All values below are estimates from a machine-learned model of what the named method would give, not calculations or measurements. Some random noise has been added.

Within the ML-estimated HSE approximation, the sequential binding energy (energy with which the preformed neutral cluster holds one further neutral interstitial) for the Zn_i defect bound to the vacancy-centred Zn4V cluster in diamond cubic elemental silicon (Fd-3m, no. 227) takes the value about 2.71 eV.
According to ML-estimated HSE, the E_b (positive means attraction) for neutral pair from neutral constituents for the iron–oxygen complex (Fe_Ge–O_i) in zinc blende SiGe (long-range-ordered alloy) equals about 0.7 eV.
Going by ML-estimated HSE, the binding energy of the complex (neutral pair from neutral constituents, energy released on pairing) for the complex formed by a substitutional bromine atom and a substitutional tellurium atom in diamond cubic Si should be 2.35 eV.
With the ML-estimated HSE functional, the pair binding energy (> 0 is attractive) for neutral defects for H on Ge's site next to interstitial S in diamond-cubic Ge (Fd-3m) works out to 2.76 eV.
[ML-estimated HSE] The incremental binding energy (separate cluster and interstitial minus the combined complex, all neutral) for the defect in Ge made by adding one Cu atom in an interstitial position to the vacancy-dopant cluster SeV is 3.15 eV.
The ML-estimated HSE result for the binding energy (positive if they attract) (between neutral defects) of F on Si's site next to interstitial Zn in diamond cubic Si (Fd-3m) is about 3.53 eV.
For a carbon interstitial adjacent to a vanadium interstitial in α-Ge, the binding energy E_b (neutral pair from neutral constituents, positive means attraction) at the ML-estimated HSE level of theory is 2.6 eV.
For interstitial Co next to interstitial N in diamond-cubic Ge (Fd-3m), the ML-estimated HSE binding energy (positive if they attract) (between neutral defects) is 1.7 eV.
Within the ML-estimated HSE approximation, the pair binding energy (neutral pair from neutral constituents, energy released on pairing) for the Ta_Ge–Ag_i complex in Ge (germanium) takes the value 1.0 eV.
Question: For a monovacancy with two Ge and two As substituted in its first shell in Si (remark: all defects neutral), what is the overall binding energy in ML-estimated HSE? Answer: 4.32 eV.
The trap binding energy (last interstitial only, all species neutral, positive if trapped) obtained with ML-estimated HSE for diamond-cubic Ge (Fd-3m) containing interstitial Cr attached to a vacancy decorated with one Mg on adjacent substitutional sites is 1.9 eV.
